Surrogate-model predictions for known or invented materials

We ran ML-r2SCAN+rVV10 on ordered Ag<sub>2</sub>Hg<sub>0.5</sub>Cd<sub>0.5</sub>GeS<sub>4</sub> (#81) and found that its average lattice thermal conductivity κ<sub>L</sub> at room temperature without isotope scattering (Boltzmann transport equation, r2SCAN) is 0.33 W m-1 K-1. When the AlAs–In<sub>0.0625</sub>Al<sub>0.5625</sub>Ga<sub>0.375</sub>As<sub>0.75</sub>P<sub>0.25</sub> heterointerface, strained to AlAs (001) is calculated with ML-HSE06 + SOC (remark: this method failed a lab check), the band offset VBM(AlAs) − VBM(In<sub>0.0625</sub>Al<sub>0.5625</sub>Ga<sub>0.375</sub>As<sub>0.75</sub>P<sub>0.25</sub>) is -0.18 eV. We ran ML-r2SCAN+rVV10 on C24H34N4NiS4 (P-1) and found that its effective mass of electrons is 11.6 m_e. We ran ML-r²SCAN on a film of crystalline TiV on a-HfSiO<sub>4</sub> (remark: a learned potential made the glass; this method failed a lab check) and found that its EWF is 3.95 eV. When a dilute O solute in Ag (Im-3m) is calculated with ML-r²SCAN, the dissolution energy from the elemental solute is 0.27 eV. When a cubic V<sub>3</sub>Sn(110)/tetragonal BPO<sub>4</sub>(100) Schottky contact, coincidence cell 2 is calculated with ML-r2SCAN+rVV10 with HSE06 band edges (remark: this method failed a lab check), the n-type Schottky barrier height is 3.23 eV. When amorphous Ge<sub>36</sub>As<sub>10</sub>Sb<sub>10</sub>Te<sub>38</sub>Se<sub>6</sub> is calculated with an ML model of a learned potential, the density (d) is 5.36 g/cc. When amorphous In<sub>3</sub>Ge<sub>41</sub>Se<sub>56</sub> is calculated with ML-r2SCAN+rVV10 (remark: a learned potential made the glass), the energy of formation ΔE<sub>f</sub> is -0.18 eV/atom. When CaSe<sub>2</sub> (#205) is calculated with ML-r2SCAN, averaged at 300 K, over all directions, the direction-averaged hole mass is 1.70 m_e. When amorphous Si<sub>0.87</sub>Al<sub>0.13</sub>O<sub>1.029</sub>N<sub>0.604</sub> is calculated with an ML model of a learned potential, the density (d) is 2.64 g/cc. We ran ML-r2SCAN with hybrid band edges on a film of a-Sr<sub>0.8</sub>Hf<sub>0.2</sub>O<sub>1.2</sub> on GaN (remark: a learned potential made the glass; this method failed a lab check) and found that its band offset CBM(Sr<sub>0.8</sub>Hf<sub>0.2</sub>O<sub>1.2</sub>) − CBM(GaN) is 1.40 eV. We ran ML-r²SCAN on a neutral vacant oxygen site in MgNi<sub>4</sub>O<sub>5</sub> (#12) (O-rich conditions) and found that its E<sub>form</sub> is 4.73 eV. When CoVO3 (P-1) is calculated with ML-r²SCAN (remark: without LO-TO splitting), the highest optical phonon frequency at Γ is 712 cm^-1. When LaPdSn<sub>3</sub> (#65) is calculated with ML-r²SCAN, the bulk elastic modulus is 75 GPa. When amorphous Al62Si31La7 oxynitride with 50% N is calculated with ML-r²SCAN (remark: a learned potential made the glass), the ε(0) is 10.4. We ran ML-r²SCAN on PtRu<sub>5</sub>Ga<sub>6</sub> (#65) and found that its elastic shear modulus is 100 GPa. We ran ML-r2SCAN+rVV10 on HfO<sub>2</sub>(010) [Pbca] on a cubic AgCl(100) substrate (remark: this method failed a lab check) and found that its work of separation W<sub>sep</sub> is 1.11 J/m2. We ran ML-HSE on amorphous Sb88Ti12 oxide (remark: a learned potential made the glass) and found that its estimated gap with tail states is 3.53 eV. We ran ML-r²SCAN on CuIn<sub>3</sub>P<sub>2</sub>Te<sub>2</sub> (#35) and found that its r2SCAN-calculated ε<sub>inf</sub> is 11.5. When CaMg2BiRhO6 (R-3) is calculated with ML-r2SCAN+U, the estimated energy gap is 2.05 eV. When BaY<sub>2</sub>ZnO<sub>5</sub> (#62) is calculated with ML-r2SCAN and HSE06, the low-frequency dielectric constant is 19.0. We ran ML-r2SCAN+U and HSE06 on Be<sub>3</sub>Mn<sub>4</sub>Si<sub>3</sub>O<sub>12</sub>Se (#218) and found that its low-frequency dielectric constant is 6.6. When amorphous Ga<sub>30</sub>Sb<sub>6</sub>Se<sub>64</sub> is calculated with ML-r2SCAN with HSE06's shift (remark: a learned potential made the glass; this method failed a lab check), the estimated Tauc band gap is 1.56 eV. We ran ML-HSE06 + SOC on the InAlAs (In content 62.5%)–In<sub>0.375</sub>Ga<sub>0.625</sub>As<sub>0.375</sub>P<sub>0.625</sub> heterointerface, strained to InP (001) (remark: this method failed a lab check) and found that its band offset CBM(In<sub>0.375</sub>Ga<sub>0.625</sub>As<sub>0.375</sub>P<sub>0.625</sub>) − CBM(In<sub>0.625</sub>Al<sub>0.375</sub>As) is -0.02 eV.